Surrogate-model predictions

formula; system; theory; result
4H-SiC; fluorine substituting for carbon paired with nitrogen in place of one silicon atom; estimated HSE06; binding energy (attraction positive) for F_C(+1) + N_Si(+1) → F_C–N_Si(+2) 2.33 eV
m-HfO2; Lu on Hf's site next to Se on O's site; ML-HSE06; energy gain upon Lu_Hf(-1) + Se_O(+8) → Lu_Hf–Se_O(+7) 1.89 eV